Surrogate-model predictions

Formula; Functional; Remark; Work of separation [J/m²]
Cu2HgSiSe4(010) with an YCu5(10-10) overlayer; estimated r²SCAN+rVV10; this method failed a lab check: work of separation; 1.78
La(001) deposited on molybdenum disilicide-structured MoSi2(110); estimated r²SCAN+rVV10; this method has passed no lab check, and failed one on pairs that react; 2.58